Estimated by a model fitted to DFT

| crystal | system | theory | remark | thermodynamic charge transition level (+2/+1) from the valence band [eV] |
|---|---|---|---|---|
| monoclinic HfO2 | Mn_Hf substitution beside La replacing a Hf atom | ML-estimated HSE06 | shallow levels aren't counted | 0.31 |